ML estimates for materials that may not exist:

Compound  Symmetry  Case  Method  Remark  Result
Sr0.5Ca0.5HfO3/CsNbO3 on LaInO3(001)  -  -  an ML model of a dielectric-dependent hybrid + SOC  this method failed a lab check  CBO (CsNbO3 relative to Sr0.5Ca0.5HfO3) -2.96 eV
Pt5ZnGe  P4/mmm  (101) surface  ML-DFT-r2SCAN  -  vacuum work function 4.93 eV
Sn2PdO2F2  I4/mmm  -  ML-DFT-r2SCAN  -  unscreened plasma frequency 1.86 eV
MnTiB3  Cmcm  (151) surface  ML-DFT-r2SCAN  -  γ_surf 3.00 J/m^2
Mn2Cr3CN3  R3m  -  ML-DFT-r2SCAN  -  estimated Eg 0.00 eV
Cs2CaAlTiO4(AsO4)  P21  neutral V(O), O-rich  ML-DFT-r2SCAN  -  E_form 2.45 eV
Cd2ScGaS5  Cmc21  -  ML-DFT-HSE06  -  high-frequency relative permittivity 5.87
barium zinc fluoride  Pbcn  -  ML-r²SCAN+rVV10  -  shear elastic modulus 22.3 GPa
K2CaAs2O7  P21/c  (110) surface  ML-BEEF-vdW, on RPBE's structures  -  C adsorption energy (BEEF-vdW) 4.66 eV
InAl2Sb3  P-4m2  -  ML-r²SCAN+rVV10  -  αV/3 at 300 K 5.0 ×10⁻⁶ K⁻¹
CuGaSnS4  I-4  -  ML-DFT-r2SCAN  -  static dielectric constant ε0 9.8
Cu12Ir3Ru4O27  P-1  -  ML-DFT-r2SCAN  -  bulk modulus K 158 GPa
a-Ge2Sc2O7/4H-SiC  -  -  ML-r²SCAN with hybrid band edges  a learned potential made the glass; this method failed a lab check  ΔEc (Ge2Sc2O7 relative to 4H-SiC) 0.47 eV
InP(110) contacted by Hf5Ga3  -  -  ML-r²SCAN with HSE06 band edges  this method failed a lab check  φBn 0.28 eV
In40Sb26Si34 glass  -  -  ML-r²SCAN with HSE06's shift  a learned potential made the glass; this method failed a lab check  estimated Tauc optical gap 0.49 eV
Y6IrCl10  P-1  -  ML-r²SCAN+rVV10  -  shear elastic modulus 16.4 GPa
amorphous Zn47Si34Ti13Sr6 oxide  -  -  ML-DFT-r2SCAN  a learned potential made the glass  formation energy E_f -2.60 eV per atom
Na3Rh3GeO8  R-3m  -  ML-DFT-r2SCAN  -  formation energy per atom -1.45 eV per atom
Ta6Ga5Co6Ag2Mo  I4/m  -  ML-DFT-r2SCAN  -  unscreened plasma frequency 2.00 eV
Ta(LaO3)(TeO3)  P3  -  ML-r²SCAN+rVV10  -  formation energy per atom -2.71 eV per atom
Yb3Si5(10-10)/AlSb(111)A interface, lattice match 2  -  -  ML-r²SCAN+rVV10 with HSE06 band edges  this method failed a lab check  φBn 0.94 eV
ordered VGa0.25Al0.75  Pmmm  (Al_Ga + Ga_Al) defect complex, charge: 0  ML-DFT-r2SCAN  -  antisite pair formation energy (nearby sites) 0.02 eV
Sr3Li2Mn8Cl25  C2/m  -  ML-r²SCAN+U+rVV10  -  hole mass 11.6 m₀
IrSbSe4  P-1  neutral V(Sb), Sb-rich  ML-r²SCAN+rVV10  -  E_form 2.17 eV
junction between SrHfO3 and CaSnO3 grown on KNbO3(001)  -  -  an ML model of a dielectric-dependent hybrid + SOC  this method failed a lab check  VBO (SrHfO3 relative to CaSnO3) 0.30 eV
Fr2TlGaF6  Fm-3m  -  ML-DFT-r2SCAN  -  average electron effective mass 0.92 m₀
NiAl(110) coating on YF3(010)  -  -  ML-r²SCAN+rVV10  this method failed a lab check  work of separation W_sep 0.35 J/m^2
EuErS2  R-3m  (10-14) surface  ML-DFT-r2SCAN  -  vacuum work function 2.10 eV
BaF2  Cm  temperature: 300  ML-DFT-r2SCAN  -  isotope-pure κph at T = 300 K, averaged over directions (BTE, r2SCAN) 2.42 W m⁻¹ K⁻¹
Ba2Nb2O5  P4/nmm  -  ML-DFT-r2SCAN  -  shear elastic modulus 78 GPa
Mg2La on AlN(10-10)  -  -  ML-DFT-r2SCAN  -  interfacial energy 1.35 J/m^2
Sr4Mg2Zr5Ta2N2  I41/amd  -  ML-r²SCAN, quasi-harmonic to first order  -  r²SCAN orientation-averaged coefficient of linear thermal expansion at 300 K 9.9 ×10⁻⁶ K⁻¹